Wherever a method is named below, the value is a machine-learned estimate of what it would give, not a calculation or measurement. Some random noise has been added.

ML-HSE06 | an interstitial Cr atom in the first coordination shell of Au at an interstitial site in bulk hexagonal BN | pair binding energy (neutral charge states, negative if unbound) | 2.4 eV
The short answer is that the ML-HSE06 neutral complex binding energy for the nearest-neighbour configuration of an interstitial Zn atom and Se substituting for Te in CdTe is 0.5 eV.
What does ML-HSE06 give for the neutral binding energy (referenced to the two isolated neutral defects, positive if pairing is favoured) of In on the W sublattice directly beside an extra Co atom between lattice sites in WS2 (P63/mmc)? 1.1 eV.
When S substituting for P as a nearest neighbour of interstitial Fe in GaP (remark: all defects neutral) is treated with ML-HSE06, the defect-defect binding energy is 0.6 eV.
Note that the ML-HSE06 neutral-pair binding energy for the Nb interstitial in the first coordination shell of an extra N atom between lattice sites in BN (P63/mmc) is 3.80 eV.
For substitutional Si on the O site and a single Re atom replacing Ti on neighbouring sites in tetragonal SrTiO3, the association energy (energy released on pairing, with all species neutral) expected from ML-HSE06 is -0.19 eV.
